Machine-learning estimates, not calculations

| Compound | Symmetry | System | Method | Result |
|---|---|---|---|---|
| monoclinic HfO₂ | P2₁/c | K-O pair (Kᵢ–Oᵢ) | surrogate DFT-HSE06 | binding energy (positive if they attract) (K_i(+1) + O_i(+1) → K_i–O_i(+2)) 0 eV |
| beta-Ga2O3 | C2/m | Zr on Ga's site next to Zr on Ga's site | ML-DFT-HSE06 | binding energy (positive if they attract) (Zr_Ga(+1) + Zr_Ga(+1) → Zr_Ga–Zr_Ga(+2)) -0.31 eV |
| diamond-cubic Ge | Fd-3m | H-Li pair (Hᵢ–Liᵢ) | surrogate DFT-HSE06 | binding energy (positive if they attract) (Fermi level at mid-gap) 0.77 eV |
| beta-Si₃N₄ | - | C-Na pair (CSi–NaSi) | ML-DFT-HSE06 | binding energy (positive if they attract) (Fermi level at the valence band's top) 1.73 eV |
| α-GaN | - | Y-N pair (Y_Ga–Nᵢ) | estimated DFT-HSE06 | binding energy (positive if they attract) (Fermi level at the valence band's top) 0.23 eV |
| 4H-SiC | P63mc | vanadium (V, which isn't a vacancy) on Si's site next to Zn on C's site | estimated DFT-HSE06 | binding energy (positive if they attract) (vanadium_Si(0) + Zn_C(-1) → vanadium_Si–Zn_C(-1)) 1.7 eV |
| BN | F-43m | Lu-Li pair (Lu_B–Liᵢ) | ML-estimated DFT-HSE06 | binding energy (positive if they attract) (Fermi level at the conduction band's bottom) 1.61 eV |
| B1 MgO | - | H-Li pair (Hᵢ–Liᵢ) | surrogate DFT-HSE06 | binding energy (positive if they attract) (H_i(-1) + Li_i(+1) → H_i–Li_i(0)) 0.89 eV |